Rough figures, taken from calculations and perturbed at random

α-SnO (P4/nmm), F on O's site next to a vacancy of O by approximate HSE06 → binding energy (positive if they attract) (F_O(+1) + v_O(+2) → F_O–v_O(+3)) -0.13 eV
zircon-type HfSiO4, Ti_{Hf}–N_{O} by approximate HSE06 → transition level above valence band (0/-1) 1.91 eV
diamond-cubic Ge (Fd-3m), Bi on Ge's site next to interstitial O by approximate HSE06 → binding energy (positive if they attract) (between neutral defects) -0.04 eV
Si2N2O (Cmc21, no. 36), O_{N}–C_{N} by approximate HSE06 → binding energy (positive if they attract) (Fermi level at the valence band's top) 0.13 eV